A fitted model's guesses for materials that may not exist (not simulated directly):

crystal	theory	remark	W<sub>sep</sub> [J/m^2]
ruthenium diantimonide (110) grown on gadolinium aluminate (001)	ML-r2SCAN+rVV10	this method failed a lab check	0.77
Fm-3m K2O(110) on Fm-3m NbN(100)	ML-r2SCAN+rVV10	this method failed a lab check	1.20
R-3m RbLuSe2(0001) on Pmmn TaNi3(010)	ML-r2SCAN+rVV10	this method failed a lab check	0.51
hexagonal boron nitride (0001) grown on HfRu(100)	ML-r2SCAN+rVV10	this method failed a lab check	1.06
beryllium(10-10) grown on cadmium chloride (0001), fit 2	ML-r2SCAN+rVV10	this method failed a lab check	0.24
δ-NbN(100) grown on iron borate (0001)	ML-r2SCAN+rVV10	this method failed a lab check	1.79
C2/m Ga4GeO8(001) on Fm-3m PbS(100)	ML-r2SCAN+rVV10	this method failed a lab check	0.66
Hf<sub>2</sub>Ge(211) grown on strontium nitride iodide (0001)	ML-r2SCAN+rVV10	this method failed a lab check	0.53
dimolybdenum nitride (001) grown on Pd<sub>3</sub>Sn(100)	ML-r2SCAN+rVV10	this method failed a lab check	3.42
R3m NiS(10-11) on P4/mcc TaTe4(100)	ML-r2SCAN+rVV10	this method failed a lab check	0.53
Fd-3m Gd2Ti2O7(100) on Fm-3m Li2Te(111)	ML-r2SCAN+rVV10	this method failed a lab check	0.98
sodium oxide (111) grown on lanthanum oxyorthosilicate (100)	ML-r2SCAN+rVV10	this method failed a lab check	0.92